Predictions of a model fitted to DFT for possibly hypothetical materials (not calculations).

## Cu2Ti2SnO8 [C2/m]
ML-r2SCAN, quasi-harmonic to first order results
mean linear thermal expansion coefficient at 300 K from r2SCAN: 8 ppm/K

## ZnTe3O7 [R-3, No. 148]
ML-r2SCAN+U results
remark: without LO-TO splitting
highest Γ-point phonon frequency: 783 cm-1

## a-Se0.74Ge0.16Sb0.1
ML-r2SCAN+rVV10 results
remark: a learned potential made the glass
elastic modulus (E): 15 GPa

## NbSe2/single-layer Bi2Te3
ML-r2SCAN+rVV10 results
unrelaxed separation energy per unit area: 0.3 J/m2

## a-Se0.93Al0.04As0.03
ML-DFT-r2SCAN results
remark: a learned potential made the glass
static dielectric constant: 8

## Ba2Mg6Pb3 [P-62m, No. 189]
ML-DFT-r2SCAN results
modulus of rigidity (G): 19 GPa

## Ba(110) deposited on TiSi-terminated Ti5Si3(10−11)
ML-r2SCAN+rVV10 results
remark: this method failed a lab check
reversible work per unit area to separate the interface into two free surfaces: 1.7 J/m2

## Ba2Au2In [Cmmm]
ML-DFT-r2SCAN results
intrinsic resistivity at 300 K: 47 micro-ohm cm

## Rh(111) deposited on LaGaO3(010)
ML-r2SCAN+rVV10 results
remark: this method failed a lab check
reversible work per unit area to separate the interface into two free surfaces: 2.2 J/m2

## amorphous silicon boron oxynitride (B/(Si+B) = 0.12, N/(N+O) = 0.22)
ML-DFT-r2SCAN results
remark: a learned potential made the glass
static dielectric constant: 4.5

## GdGaO3 [Fd-3m]
ML-r2SCAN+U results
modulus of rigidity (G): 92 GPa

## MgSe [P6_3/mmc, No. 194], (10-10) surface, from the bulk band edges
ML-r2SCAN+rVV10 results
ionization energy: 6.2 eV

## Ca3Al2As4 [C2/c, No. 15], Ca vacancy hopping, ion charge: 2, path: the easiest
ML-HSE06 on a learned potential's paths results
migration barrier Em: 0.9 eV

## HfZrRu2H6 [Fm-3m, No. 225]
ML-DFT-r2SCAN results
E_f: -0.3 eV per atom

## Li3AlAs2 [Cmc2_1, No. 36]
ML-DFT-r2SCAN results
E_f: -0.8 eV per atom

## Fm-3m CaSe(100)/P6_3/mmc MoS2(0001) interface
ML-r2SCAN+rVV10 with HSE06 band edges results
valence band step from the substrate to the film: 0.5 eV

## amorphous Ge16Si9Te57As18
ML-r2SCAN+D3 results
remark: a learned potential made the glass
per-atom formation energy: 0.1 eV per atom

## BaO2·8H2O [C2/c, No. 15], O vacancy hopping, ion charge: -2, path: the easiest
ML-HSE06 on a learned potential's paths results
migration barrier Em: 0.8 eV

## Mn3VS6 [P1, No. 1], (1-11) surface
ML-DFT-r2SCAN results
E_ads(N) from r2SCAN: 0.9 eV

## Y2Ni4InSn3 [P-4m2, No. 115], (210) surface
ML-DFT-r2SCAN results
electron work function: 4.1 eV

## Cmcm InI(001) on Pnma PdGe(111)
ML-r2SCAN+rVV10 results
remark: this method failed a lab check
work per unit area to separate the interface into two free surfaces: 1.0 J/m2

## Zn0.375Cd0.375Mg0.25Te/MgS0.125Se0.875 on InP(001)
ML-HSE06 + SOC results
remark: this method failed a lab check
conduction band step from the first layer to the second layer: 0.0 eV

## In0.25Al0.6875Ga0.0625As/Al0.8125In0.1875As heterojunction on a (001) GaAs substrate
ML-HSE06 + SOC results
remark: this method failed a lab check
valence band step from the second layer to the first layer: 0.1 eV

## TiRhAl [I4mm, No. 107]
ML-DFT-r2SCAN results
E_f: -0.8 eV per atom

## Y4C2BiSb [P-6m2]
ML-DFT-r2SCAN results
bare plasma frequency ωpl: 4.4 eV

## Ti3In on amorphous ZrO2 with 7 O/nm² between them
ML-DFT-r2SCAN results
remark: a learned potential made the glass
unrelaxed interfacial separation energy per unit area: 3.5 J/m2

## NiAl on Si(001)
ML-r2SCAN with HSE06 band edges results
remark: this method failed a lab check
n-type Schottky barrier height: 0.5 eV

## amorphous Zr51Si43B6 oxide
ML-r2SCAN with HSE06's shift results
remark: a learned potential made the glass; this method failed a lab check
predicted Tauc gap: 5.5 eV

## YHfAg6 [Pmm2]
ML-DFT-r2SCAN results
predicted VBM–CBM gap: 0.0 eV

## a-InGaZnOx (In:Ga:Zn = 74:19:7)
ML-DFT-r2SCAN results
remark: a learned potential made the glass
static dielectric constant: 15

## Fr4Br3Cl [Pm-3m]
ML-r2SCAN+rVV10 results
effective mass of electrons: 0.3 m_e

## LaGaO3/CaSnO3 heterojunction on a (001) PrScO3 substrate
an ML model of a dielectric-dependent hybrid + SOC results
remark: this method failed a lab check
conduction band step from the first layer to the second layer: -1.5 eV